Estimated by a model fitted to DFT

We ran ML-estimated HSE06 on barium on the hafnium site next to substitutional phosphorus on the oxygen sublattice in monoclinic HfO2 in P21/c and found that its binding energy for E_F pinned at mid-gap is 1.16 eV. We ran ML-estimated HSE06 on C on N's site next to Li on B's site in bulk hexagonal BN and found that its neutral binding energy is 1.37 eV. When a nearest-neighbor pair of C substituting for Ga and substitutional Br on the Sb sublattice in zinc-blende GaSb is calculated with ML-predicted HSE06, the neutral binding energy is 1.12 eV. We ran ML-HSE06 on the Sc_Si-O_i complex in 4H-SiC and found that its binding energy (positive if they attract) (Fermi level at the conduction band's bottom) is -0.15 eV. When a nearest-neighbor pair of interstitial Cr and P substituting for B in zinc-blende BAs is calculated with surrogate HSE06, the pair binding energy for a Fermi level at the valence band's top is -0.77 eV. We ran ML-HSE06 on strontium in place of one gallium atom next to a vacancy on the indium site in In0.5Ga0.5As, with In and Ga in alternate (001) planes (the real alloy is mostly random) and found that its neutral complex dissociation energy is 1.28 eV. We ran surrogate HSE06 on Cu on Si's site next to Sn on Hf's site in hafnon (HfSiO4) and found that its binding energy for all-neutral constituents is 0.35 eV. When a nearest-neighbor pair of an oxygen atom occupying a sulfur site and a nickel atom occupying a molybdenum site in 2H-MoS2 in P63/mmc is calculated with ML-predicted HSE06, the Fermi-level-dependent binding energy at mid-gap is 0.22 eV. We ran ML-predicted HSE06 on Mg at a site normally held by Sn next to Te occupying one O site in rutile SnO2 in P42/mnm and found that its charge-conserving binding energy for Mg_Sn(+1) + Te_O(+4) → Mg_Sn–Te_O(+5) is 4.86 eV. We ran ML-estimated HSE06 on a nearest-neighbor pair of a hydrogen atom at an interstitial site and a hydrogen interstitial in zinc-blende GaAs and found that its binding energy (positive if they attract) (Fermi level at the valence band's top) is 0.08 eV. When hafnium on the silicon site next to selenium substituting for oxygen in alpha-quartz SiO2 is calculated with ML-predicted HSE06, the complex binding energy with E_F at the conduction band's bottom is 1.17 eV. When the F_O-Na_In pair in bixbyite In2O3 in Ia-3 is calculated with ML-estimated HSE06, the binding energy of the complex formed via F_O(+1) + Na_In(-2) → F_O–Na_In(-1) is 1.35 eV. We ran ML-estimated HSE06 on the 1NN complex of the Nb-on-Al substitution with the Cu_i defect in rhombohedral LaAlO3 and found that its charge-conserving binding energy for Nb_Al(+2) + Cu_i(+3) → Nb_Al–Cu_i(+5) is -0.8 eV. We ran estimated HSE06 on Cu on Ti's site next to Y on Ti's site in anatase TiO2 and found that its fixed-charge binding energy for Cu_Ti(-3) + Y_Ti(-1) → Cu_Ti–Y_Ti(-4) is -0.15 eV. We ran ML-HSE06 on the 1NN complex of one Se atom in place of a host Ge atom with substitutional F on the Ge site in zinc-blende SiGe in F-43m (an ordered alloy) and found that its binding energy at E_F = mid-gap is 1.14 eV. We ran ML-estimated HSE06 on a chlorine atom at an interstitial site beside germanium replacing a magnesium atom in rock-salt MgO and found that its pair binding energy at total charge +2 is 0.32 eV. We ran ML-estimated HSE06 on a complex of a Mn interstitial defect and a vanadium interstitial defect in silicon (Si) and found that its binding energy (positive if they attract) (between neutral defects) is 1.29 eV. When iron in place of one gallium atom next to molybdenum at a gallium site in monoclinic Ga2O3 is calculated with ML-HSE06, the charge-conserving binding energy for Fe_Ga(0) + Mo_Ga(0) → Fe_Ga–Mo_Ga(0) is 0.1 eV. When substitutional nitrogen on the oxygen sublattice beside iron replacing a zinc atom in wurtzite ZnO in P63mc is calculated with surrogate HSE06, the energy lowering upon pairing, Fe_Zn(+1) + N_O(-1) → Fe_Zn–N_O(0) is 1.13 eV. When a complex of boron replacing a gallium atom and a N_O substitution in crystalline InGaZnO4, with Ga and Zn ordered in rows is calculated with surrogate HSE06, the binding energy (positive if they attract) (B_Ga(0) + N_O(+4) → B_Ga–N_O(+4)) is 1.38 eV. We ran ML-estimated HSE06 on the first-neighbour pair formed by Ga at a site normally held by C and N occupying one C site in C in Fd-3m and found that its binding energy associated with Ga_C(-1) + N_C(0) → Ga_C–N_C(-1) is 1.66 eV. When a complex of As substituting for Si and an extra, interstitial Li atom in orthorhombic Si2N2O is calculated with ML-predicted HSE06, the complex binding energy for total charge +2 is -0.76 eV. We ran surrogate HSE06 on the Cl_O-Se_O pair in m-ZrO2 and found that its equilibrium binding energy at the host's own trapped hole's level is -0.65 eV. When the Ti_Al-Cl_i complex in wurtzite AlN is calculated with ML-predicted HSE06, the pair binding energy (Ti_Al(0) + Cl_i(-1) → Ti_Al–Cl_i(-1)) is 0.95 eV. We ran ML-HSE06 on a complex of substitutional Ag on the Zr site and Y at a site normally held by Hf at nearest-neighbour separation in Hf0.5Zr0.5O2 in hafnia's polar orthorhombic form, with Hf and Zr in alternate (001) planes and found that its binding energy (positive if they attract) (Ag_Zr(0) + Y_Hf(0) → Ag_Zr–Y_Hf(0)) is 0.82 eV. We ran estimated HSE06 on the 1NN complex of a single W atom replacing Al with a single Ti atom replacing Al in zinc-blende AlAs in F-43m and found that its fixed-charge binding energy (q = -1) is 0.34 eV. When a nearest-neighbor pair of interstitial Li and Ti replacing an Al atom in corundum (Al2O3) is calculated with ML-estimated HSE06, the fixed-charge binding energy for Ti_Al(-1) + Li_i(-1) → Ti_Al–Li_i(-2) is 0.62 eV. We ran ML-HSE06 on La at a site normally held by Sr with the Mo_Ti substitutional defect as its nearest neighbour in tetragonal SrTiO3 in I4/mcm and found that its charge-neutral pair binding energy is -0.12 eV. We ran ML-predicted HSE06 on the first-neighbour pair formed by substitutional I on the Te site and the Li_Zn substitutional defect in ZnTe in F-43m and found that its binding energy (Fermi level at mid-gap) is 0.66 eV. When substitutional Be on the Ge site adjacent to interstitial H in rutile GeO2 is calculated with surrogate HSE06, the charge-conserving binding energy for Be_Ge(-1) + H_i(+1) → Be_Ge–H_i(0) is 1.21 eV. When a single B atom replacing Ge with Sb occupying one Ge site as its nearest neighbour in diamond-cubic Ge in Fd-3m is calculated with estimated HSE06, the binding energy for all-neutral constituents is 1.09 eV. When the Hf_Si-Mn_Si pair in β-Si3N4 is calculated with ML-estimated HSE06, the energy lowering upon pairing, Hf_Si(0) + Mn_Si(0) → Hf_Si–Mn_Si(0) is 0.27 eV.